Properties predicted by machine learning for real and hypothetical materials.

Calculations on amorphous Ga25Te75 with ML-r2SCAN+rVV10 (remark: a learned potential made the glass) yield a formation energy per atom of -0.14 eV per atom. With ML-r2SCAN+rVV10, we obtain for amorphous P47Ta31Al22 oxide (remark: a learned potential made the glass) a formation energy per atom of -2.77 eV per atom. With ML-r2SCAN+rVV10, we obtain for amorphous Cr49H17Si34 at 2.325 g/cm³ (remark: a learned potential made the glass) a formation energy per atom of 0.21 eV per atom. Calculations on amorphous Hf53Sb47 oxide with ML-r2SCAN+rVV10 (remark: a learned potential made the glass) yield a formation energy per atom of -2.63 eV per atom. With ML-r2SCAN+rVV10, we obtain for GeAsSe glass (atomic ratio Ge:As:Se = 38:17:45) (remark: a learned potential made the glass) a formation energy per atom of -0.09 eV per atom. Calculations on GeSiSb glass (atomic ratio Ge:Si:Sb = 14:66:20) with ML-r2SCAN+rVV10 (remark: a learned potential made the glass) yield a formation energy per atom of 0.22 eV per atom. Calculations on non-crystalline FeTaWB (atomic ratio Fe:Ta:W:B = 48:24:20:8) with ML-r²SCAN (remark: a learned potential made the glass) yield a formation energy per atom of 0.19 eV per atom. With ML-r2SCAN+rVV10, we obtain for amorphous Zr73Ti13Al10Hf4 oxide (remark: a learned potential made the glass) a formation energy per atom of -3.59 eV per atom. Calculations on GaTeS glass (atomic ratio Ga:Te:S = 13:60:27) with ML-r2SCAN+rVV10 (remark: a learned potential made the glass) yield a formation energy per atom of -0.13 eV per atom. With ML-r2SCAN+rVV10, we obtain for B:H glass (64 at.% B and 36 at.% H, 1.725 g/cm3) (remark: a learned potential made the glass) a formation energy per atom of 0.07 eV per atom. Calculations on amorphous Fe61Co22Zr12B5 with ML-r²SCAN (remark: a learned potential made the glass) yield a formation energy per atom of 0.04 eV per atom. Calculations on GeSbTeSe glass (atomic ratio Ge:Sb:Te:Se = 7:17:30:46) with ML-r2SCAN+rVV10 (remark: a learned potential made the glass) yield a formation energy per atom of -0.06 eV per atom. With ML-r2SCAN+rVV10, we obtain for amorphous W40Al26Cu23Ta11 oxynitride with 48% N (remark: a learned potential made the glass) a formation energy per atom of -1.64 eV per atom. With ML-r2SCAN+rVV10, we obtain for Zr–Ti–Ta–O glass (28.8 at.% Zr, 3 at.% Ti, 1.3 at.% Ta and 66.9 at.% O) (remark: a learned potential made the glass) a formation energy per atom of -3.61 eV per atom. With ML-r2SCAN+rVV10, we obtain for Ta–Al–Zr–O–N glass (21.2 at.% Ta, 12.4 at.% Al, 2.9 at.% Zr, 35.5 at.% O and 27.9 at.% N) (remark: a learned potential made the glass) a formation energy per atom of -2.29 eV per atom. With ML-r²SCAN, we obtain for non-crystalline NiBiCoHf (atomic ratio Ni:Bi:Co:Hf = 49:23:16:12) (remark: a learned potential made the glass) a formation energy per atom of 0.01 eV per atom. Calculations on amorphous C85Ge9N6 at 2.705 g/cm³ with ML-r2SCAN+rVV10 (remark: a learned potential made the glass) yield a formation energy per atom of 0.52 eV per atom. With ML-r2SCAN+rVV10, we obtain for Zr–Ti–Si–O glass (20 at.% Zr, 10 at.% Ti, 3.3 at.% Si and 66.7 at.% O) (remark: a learned potential made the glass) a formation energy per atom of -3.49 eV per atom. Calculations on amorphous S98Al2 oxide with ML-r2SCAN+rVV10 (remark: a learned potential made the glass) yield a formation energy per atom of -1.65 eV per atom. With ML-r2SCAN+rVV10, we obtain for SiB2.448 glass (2.137 g/cm3) (remark: a learned potential made the glass) a formation energy per atom of 0.32 eV per atom. Calculations on SiCOH glass (atomic ratio Si:C:O:H = 42:24:5:29, 2.116 g/cm3) with ML-r2SCAN+rVV10 (remark: a learned potential made the glass) yield a formation energy per atom of -0.13 eV per atom. With ML-r²SCAN, we obtain for non-crystalline CuTaP (atomic ratio Cu:Ta:P = 79:18:3) (remark: a learned potential made the glass) a formation energy per atom of 0.09 eV per atom. Calculations on Ta–Hf–Zr–O glass (14.8 at.% Ta, 9 at.% Hf, 7.1 at.% Zr and 69.1 at.% O) with ML-r2SCAN+rVV10 (remark: a learned potential made the glass) yield a formation energy per atom of -3.36 eV per atom. Calculations on non-crystalline FeMo (atomic ratio Fe:Mo = 84:16) with ML-r²SCAN (remark: a learned potential made the glass) yield a formation energy per atom of 0.22 eV per atom.